Predictions of a model fitted to DFT for possibly hypothetical materials (not calculations).

Within ML-HSE06 + spin-orbit coupling, the Zn0.8125Mg0.1875O/Zn0.875Mg0.125O heterojunction grown on ZnO(10−10) (remark: this method failed a lab check) is found to have an electron barrier from the first layer into the second of -0.08 eV.

GaP0.75As0.25/AlAs0.375P0.625 on InP(001) was studied in ML-HSE06 + spin-orbit coupling (remark: this method failed a lab check), where its electron barrier from the first layer into the second equals -0.05 eV.

Within ML-HSE06 + spin-orbit coupling, the InAs/Cd0.5625Zn0.4375Te heterojunction grown on MgTe(001) (remark: this method failed a lab check) is found to have an electron barrier from the first layer into the second of 1.26 eV.

the Ge0.0625Si0.9375/Ge0.15625Si0.84375 heterojunction grown on Si0.5Ge0.5(110) was studied in ML-HSE06 + spin-orbit coupling (remark: this method failed a lab check), where its electron barrier from the first layer into the second equals 0.06 eV.